Machine-learning estimates, not calculations

- α-quartz SiO2, B substituting for Si paired with Li substituting for Si at nearest-neighbour distance: ML-HSE06 (remark: shallow levels aren't counted) thermodynamic -1/-2 level above the valence band 3.58 eV
- diamond cubic Si, complex formed by interstitial vanadium and interstitial vanadium: ML-HSE06 (remark: shallow levels aren't counted) (2+/1+) level relative to the valence band maximum 0.42 eV
- zinc-blende GaAs, nearest-neighbor pair of a V_As vacancy and a Ta_Ga substitution: ML-HSE06 (remark: shallow levels aren't counted) ε(+2/+1) above the valence band maximum 0.09 eV
- zinc-blende AlAs [F-43m], Nb_Al substitutional defect paired with Cu on the Al sublattice at nearest-neighbour distance: ML-HSE06 (remark: shallow levels aren't counted) location of ε(-1/-2) above the valence band edge 1.82 eV
- alpha-Al2O3 [R-3c], substitutional Zr on the Al sublattice beside S at an O site: ML-estimated HSE06 (remark: shallow levels aren't counted) thermodynamic +1/0 level above the valence band 5.97 eV
- bulk 2H-WSe2, interstitial Mn beside Ca at a W site: ML-HSE06 (remark: shallow levels aren't counted) location of ε(+1/0) above the valence band edge 0.28 eV
- C [Fd-3m], Si_C-K_i complex: ML-predicted HSE06 (remark: shallow levels aren't counted) ε(+1/-1) − E_V 5.27 eV
- alpha-quartz GeO2, substitutional Si on the O site with substitutional C on the O site as its nearest neighbour: surrogate HSE06 (remark: shallow levels aren't counted) location of ε(0/-1) above the valence band edge 4.42 eV
- bixbyite In2O3, complex of Be on the In site and an extra, interstitial O atom: ML-predicted HSE06 (remark: shallow levels aren't counted) transition level above valence band (0/-1) 1.77 eV
- monoclinic HfO2 [P21/c], Sc_Hf-Si_Hf complex: ML-estimated HSE06 (remark: shallow levels aren't counted) location of ε(-2/-3) above the valence band edge 5.25 eV
- diamond-cubic Ge, nearest-neighbour pair of Zn substituting for Ge and the Pd_Ge substitutional defect: surrogate HSE06 (remark: shallow levels aren't counted) -1/-2 level, VBM-referenced 0.56 eV
- orthorhombic Si2N2O, nearest-neighbor pair of a Fe_i interstitial and a N_O substitution: surrogate HSE06 (remark: shallow levels aren't counted) 0/-1 charge-state transition energy above the VBM 4.61 eV